Surrogate-model predictions

{"formula": "Ru(0001) on top of Si-ended Ti3SiC2(0001) (312 MAX structure)", "xc": "ML-estimated r2SCAN+rVV10", "remark": "this method has passed no lab check, and failed one on pairs that react", "work of separation [J m⁻²]": 5.1}
{"formula": "tetragonal TaP(001) on top of hexagonal CuS(0001)", "xc": "ML-estimated r2SCAN+rVV10", "work of separation [J m⁻²]": 3.7}
{"formula": "B20 PdGa(100) on top of tetragonal Ba2HfS4(001)", "xc": "ML-estimated r2SCAN+rVV10", "remark": "this method failed a lab check: work of separation", "work of separation [J m⁻²]": 1.2}
{"formula": "P63/mmc Ru(0001) on P-3m1 Ag2F(10-10)", "xc": "ML-estimated r2SCAN+rVV10", "work of separation [J m⁻²]": 1.9}
{"formula": "cubic TiN(100) on top of β′-NbRu(101)", "xc": "ML-estimated r2SCAN+rVV10", "work of separation [J m⁻²]": 3.3}
{"formula": "P63/mmc C(0001) on R-3c Zr3O(0001)", "xc": "ML-estimated r2SCAN+rVV10", "work of separation [J m⁻²]": 1.5}
{"formula": "orthorhombic RuB2(001) on top of trigonal Sc2C(10-10)", "xc": "ML-estimated r2SCAN+rVV10", "work of separation [J m⁻²]": 3.5}
{"formula": "hexagonal K3Sb(0001) on top of trigonal HfS2(0001)", "xc": "ML-estimated r2SCAN+rVV10", "work of separation [J m⁻²]": 0.5}